A fitted model's guesses for real and hypothetical materials (not simulated directly):

ML-r2SCAN+rVV10 with HSE06 band edges gives N_Te in orthorhombic Ag1 Ba1 Te3 Y1 (Cmcm, no. 63) (in the growth that favours it most) (remark: further charges may be stable) a ΔH_f (E_F = E_VBM + E_g/2) of 2.3 eV.
ML-r2SCAN+rVV10 predicts that rhombohedral Ba3 Ce1 Mn1 S6 (R-3c, no. 167) has a m_e* of 22 m0.
ML-r2SCAN meta-GGA predicts that amorphous Si33Se32Te35 (remark: a learned potential made the glass) has a static relative permittivity ε_r of 8.
ML-r2SCAN+rVV10 gives the (100) face of orthorhombic As1 Ge2 Tc3 (P212121, no. 19) a specific surface energy of 1.8 J m-2.
ML-r2SCAN+rVV10 predicts that amorphous Zn0.55Si0.45 (remark: a learned potential made the glass) has a Young's modulus (Y) of 84 GPa.
ML-r2SCAN meta-GGA predicts that amorphous SiO2/HfO2 with an oxide layer of 50% Dy and 50% In, at 3.6×10¹⁴ cations/cm² (remark: a learned potential made the glass; this method failed a lab check; the HfO2 is largely crystalline) has a ΔVt of -0.25 V.
ML-r2SCAN meta-GGA predicts that LaHfZr4Si4 (P4/m) has an enthalpy of formation of -0.8 eV atom⁻¹.
ML-HSE06 hybrid DFT gives orthorhombic Co2 Fe1 N1 Sc1 (Cmcm, no. 63) a predicted E_gap of 0.0 eV.
ML-r2SCAN meta-GGA gives orthorhombic CaS2 (calcium disulphide) (Pbam, no. 55) (at 300 K) a monoisotopic lattice thermal conductivity of 4 W/(m K).
ML-DD-RSH-CAM with spin-orbit coupling gives tetragonal Ag15 Nb2 S20 V3 (P-42m, no. 111) a predicted E_gap of 2.6 eV.
ML-r2SCAN+U and HSE06 gives monoclinic In2 Mn2 O12 Se1 Te1 (C2/c, no. 15) a clamped-ion dielectric permittivity ε(∞) of 4.6.
ML-r2SCAN meta-GGA predicts that neutral V_Sb in orthorhombic La2 Ni3 Sb5 (Ibam, no. 72) (Sb-rich) has a ΔE_f of 1.0 eV.